Machine-learning estimates, not calculations

Q: What does ML-r2SCAN+rVV10 give for WC(11-20) covered by WN(10-10)?
A: The W_sep is 3.37 J m⁻².

Task: estimate the ML-r2SCAN+rVV10 result for LaS(100) covered by Ti3AlC(100).
Answer: W_sep 2.1 J m⁻²

Task: estimate the ML-r2SCAN+rVV10 result for trigonal La2O3(0001) covered by BaNbO3(100) (remark: this method failed a lab check: work of separation).
Answer: W_sep 1.34 J m⁻²

Q: What does ML-r2SCAN+rVV10 give for AgInSe2(101) covered by PtGe(011) (remark: this method failed a lab check: work of separation)?
A: The W_sep is 0.97 J m⁻².